Within ML-r2SCAN+rVV10, Pnma ScAlO3(001) on I-42d CuGaTe2(110) (remark: this method failed a lab check) is found to have a work per unit area to separate the interface into two free surfaces of 0.7 J/m^2.